Surrogate-model predictions for possibly hypothetical materials

ML-HSE run on amorphous As43Y37Ti20 oxynitride with 29% N (remark: a learned potential made the glass) finished: estimated E_gap (incl. tail states) = 3.33 eV
ML-r²SCAN run on Hf5TiC6 (111) [#123] finished: meta-GGA (r2SCAN) adsorption energy for *O = -0.52 eV